These calculated values have been blurred a little, so none is exact

approximate HSE gives a defect pair of a Ba dopant on a Hf site and a H interstitial defect in monoclinic HfO2 (P2_1/c, no. 14) (remark: the host may rearrange around Ba_Hf–H_i(+1); the host may rearrange around Ba_Hf(0)) a binding energy of the complex for Ba_Hf[0] + H_i[+1] → (Ba_Hf-H_i)[+1] (positive means attraction) of 0.37 eV.